Crystal	Symmetry	Functional	Result
MgAlGaTe4 (magnesium aluminum gallium telluride)	P-1	ML-r2SCAN + SOC	conduction spin splitting coefficient α 0.0651 eV Å
Ag2F5Hg9O6	Cmcm	ML-r2SCAN	interband ε2 (5 eV) 4.11
Y2NiAu3Ge4	P-4m2	ML-r2SCAN	resistivity times mean free path along best axis 14.9 ×10⁻¹⁶ Ω m²
NRu3	Pm-3m	ML-r2SCAN	mean phonon frequency 252 cm-1